Machine-learning estimates, not calculations

Crystal, Method, Remark, W_sep [J/m²]
P63/mmc Hf(10-11) on Fm-3m Rh2P(110), estimated r2SCAN+rVV10, -, 4.22
C15 ZrW2(100)/hcp Tl(10-10) interface, estimated r2SCAN+rVV10, -, 2.52
hexagonal Ru(10-11)/orthorhombic SrSn(010) interface, estimated r2SCAN+rVV10, -, 2.04
hexagonal Ru7B3(10-10)/bcc Ra(110) interface, estimated r2SCAN+rVV10, -, 2.39
Pm-3m SrHg(110) on F-43m YNiBi(110), estimated r2SCAN+rVV10, this method failed a lab check: work of separation, 1.43
P-6m2 WC(10-10) on Fd-3m Ti2C(110), estimated r2SCAN+rVV10, -, 4.2
cubic RuAl(110)/cubic CdS(100) interface, estimated r2SCAN+rVV10, this method failed a lab check: work of separation, 2.17
cubic YB12(111)/cubic Ca(111) interface, estimated r2SCAN+rVV10, -, 3.09
Cu(111) on PbF2(110) (fluorite structure), estimated r2SCAN+rVV10, this method failed a lab check: a work of adhesion's change between two substrates, 0.51
Fm-3m ZrB12(110) on Pnma Rb2ZnCl4(010), estimated r2SCAN+rVV10, this method failed a lab check: work of separation, 0.69
Pnnm NiSb2(010) on Pm-3m Ni3Ge(100), estimated r2SCAN+rVV10, -, 2.89
tetragonal LaCuOSe(102)/pyrite-type PtAs2(100) interface, estimated r2SCAN+rVV10, -, 0.85
Pm-3m FeNi3(111) on P63/mmc Be(0001), estimated r2SCAN+rVV10, -, 4.49
I4/mmm TiAl3(001) on P63/mmc Pt2Si3(10-10), estimated r2SCAN+rVV10, -, 2.97
tetragonal MoO2(100)/tetragonal V3B2(110) interface, estimated r2SCAN+rVV10, -, 3.93
orthorhombic W2C(111)/monoclinic ScTaO4(11-1) interface, estimated r2SCAN+rVV10, this method failed a lab check: work of separation, 2.54
monoclinic NbSe3(10-1)/orthorhombic CsS(101) interface, estimated r2SCAN+rVV10, this method failed a lab check: work of separation, 0.25
P63/mmc Zr(10-10) on Pnma NiGe(011), estimated r2SCAN+rVV10, -, 4.62
Pmn21 WTe2(001) on P-3m1 CaO2H2(0001), estimated r2SCAN+rVV10, this method failed a lab check: work of separation, 0.24
rhombohedral TlErS2(0001)/cubic BAs(111)A interface, estimated r2SCAN+rVV10, -, 0.32
P63mc PbI2(0001) [4H polytype] on I-42m Cu2ZnGeSe4(001), estimated r2SCAN+rVV10, -, 0.25
cubic Ir(111)/cubic TiIr3(110) interface, estimated r2SCAN+rVV10, -, 5.01
tetragonal TiAl(001)/hexagonal InN(11-20) interface, estimated r2SCAN+rVV10, this method failed a lab check: work of separation, 4.56
tetragonal Hf5Te4(110)/hexagonal Zn(0001) interface, estimated r2SCAN+rVV10, -, 1.03
hexagonal NbB2(11-20)/fcc Ag(100) interface, estimated r2SCAN+rVV10, -, 2.51
tetragonal CuGaTe2(110)/cubic RuSi(110) interface, estimated r2SCAN+rVV10, -, 1.58
tetragonal Ti2N(110)/hexagonal TiB2(0001) interface, estimated r2SCAN+rVV10, -, 6.19
fcc Co(110)/hexagonal C(0001) interface, estimated r2SCAN+rVV10, -, 0.7
Ga(010) on top of CaO(001), estimated r2SCAN+rVV10, this method failed a lab check: a work of adhesion's change between two substrates, 0.68
Ba(110) on top of CaF2(110), estimated r2SCAN+rVV10, this method failed a lab check: a work of adhesion's change between two substrates, 0.44
Cmcm HfTe5(010) on I4/mmm ZrH2(101), estimated r2SCAN+rVV10, -, 0.7
antifluorite Ir2P(111)/cubic PrB6(111) interface, estimated r2SCAN+rVV10, -, 2.6